Predictions of a model fitted to DFT.

We ran ML-r2SCAN meta-GGA on Mo6Ba in R-3m, No. 166 and found that its shear elastic modulus is 47 GPa.
We ran ML-r2SCAN meta-GGA on Y8PtZn2 in C2/m and found that its shear elastic modulus is 24 GPa.